Surrogate-model predictions for possibly hypothetical materials (not calculations).

Within ML-r2SCAN+rVV10, orthorhombic K₂InVSe₄ (Fddd) is found to have a valence-band separation E_v1 − E_v2 of 0.002 eV.
orthorhombic RbLuBeSe₃ (Cmcm) was studied in ML-r2SCAN+rVV10, where its valence-band separation E_v1 − E_v2 equals 0.025 eV.
Within ML-r2SCAN+rVV10, CaLaS2F (P4/nmm) is found to have a valence-band separation E_v1 − E_v2 of 0.001 eV.
rhombohedral C₁₂H₁₅BrFN (R32) was studied in ML-r2SCAN+rVV10, where its valence-band separation E_v1 − E_v2 equals 0.002 eV.
Within ML-DFT-r2SCAN, Ac3Tb9Nb4O28 (P21) is found to have a valence-band separation E_v1 − E_v2 of 0.001 eV.
Within ML-DFT-r2SCAN, cubic TiWSn (F-43m) is found to have a valence-band separation E_v1 − E_v2 of 0.008 eV.
Within ML-DFT-r2SCAN, rhombohedral Rb₃In₃ZrS₈ (R-3m) is found to have a valence-band separation E_v1 − E_v2 of 0.002 eV.
Within ML-r2SCAN+rVV10, orthorhombic ordered Sr₁.₂₅Ca₃.₇₅SnTe₆ (C222₁) is found to have a valence-band separation E_v1 − E_v2 of 0.355 eV.
Within ML-r2SCAN+rVV10, orthorhombic SrYAgSeS₂ (Cmcm) is found to have a valence-band separation E_v1 − E_v2 of 0.020 eV.
Within ML-r2SCAN+rVV10, tetragonal K₄LuSbCl₁₂ (P4/mmm) is found to have a valence-band separation E_v1 − E_v2 of 0.012 eV.
Within ML-r2SCAN+rVV10, monoclinic C₈H₁₂Cu₂O₈P₂ (P2₁/c) is found to have a valence-band separation E_v1 − E_v2 of 0.002 eV.
Within ML-r2SCAN+rVV10, orthorhombic SrYAgTe₃ (Pnma) is found to have a valence-band separation E_v1 − E_v2 of 0.009 eV.
Within ML-DFT-r2SCAN, Ba2UO2(PO4)2 (C2/m) is found to have a valence-band separation E_v1 − E_v2 of 0.042 eV.
Within ML-r2SCAN+rVV10, orthorhombic ordered HfZn₀.₂₅Cd₀.₇₅Se₃ (Cmc2₁) is found to have a valence-band separation E_v1 − E_v2 of 0.004 eV.
triclinic CaTiWO₆ (P1) was studied in ML-DFT-r2SCAN, where its valence-band separation E_v1 − E_v2 equals 0.026 eV.
orthorhombic CsKTiO₃ (Cmcm) was studied in ML-DFT-r2SCAN, where its valence-band separation E_v1 − E_v2 equals 0.009 eV.